Properties predicted by machine learning for materials that may not exist (not simulated directly)

ML-r²SCAN, quasi-harmonic to first order gives IrSi in P213 a mean linear thermal expansion at 300 K by r2SCAN of 6.3 10⁻⁶/K.
ML-r2SCAN gives Si2ON2 in Cmc2_1, #36 a mean linear thermal expansion at 300 K of 1.6 ppm/K.
ML-r2SCAN predicts that the tantalum molybdenum selenide Ta3Mo3Se4 in P2/c, #13 has a mean linear thermal expansion at 300 K of 10.0 ppm/K.
ML-r²SCAN+U predicts that GdWO4 in P2/c has a mean linear thermal expansion at 300 K of 6.9 ppm/K.
ML-r²SCAN, quasi-harmonic to first order predicts that intermetallic Pt2Al in I4/mmm, #139 has a mean linear thermal expansion at 300 K by r2SCAN of 9.3 10⁻⁶/K.
ML-r2SCAN gives FeIr2 in I-4 a mean linear thermal expansion at 300 K of 7.9 ppm/K.
ML-r²SCAN, quasi-harmonic to first order gives the manganese titanium oxide Mn2TiO5 in Pnma, #62 a mean linear thermal expansion at 300 K by r2SCAN of 5.5 10⁻⁶/K.
ML-r2SCAN predicts that intermetallic SrGa2 in P6/mmm, #191 has a mean linear thermal expansion at 300 K of 14.8 ppm/K.